Estimates, from a fitted model

Columns: ML-estimated band-gap energy [electron volts]; ML-estimated mean atomic volume [Å³ per atom]; ML-estimated melting point [K]; ML-estimated Debye temperature [kelvins]
Fe0.2Mn2.8Ta2O8 = 2.8 11.6 1759 419
P-43m NbCu3Se1.08S2.92 = 2.4 21 1354 281
gallium aluminum nitride Ga0.9Al0.1N = 3.5 11.4 2146 638
ruthenium rhodium selenide Ru0.6Rh0.4Se1.95 = 0.61 17.7 1468 337
HgHF = 3.5 13.9 368 146
Cs2ILuCl6 = 3.6 34 924 137
Rb3PW3O13 = 3.3 15.4 1139 288
Ag3SI0.6Br0.4 = 1.0 23 928 141
Sb4Pd(SeS3)4 = 1.5 26 609 188
Mg3Sb1.4925In0.4577Al0.0398Te0.01 = 0.71 26 1112 237
terbium potassium magnesium telluride TbKMgTe3 = 2.1 34 1369 173
thallium dysprosium erbium selenide TlDy0.96Er0.04Se2 = 1.5 28 1558 180
hafnium sodium sulfide Hf0.98Na0.02S2 = 2.0 22 1801 229
K3Ta2AlO8 = 4.9 15.0 1564 363
K2SrP2S7 = 3.3 26 944 220
V3P0.16As1.84O9 = 1.1 12.6 1137 378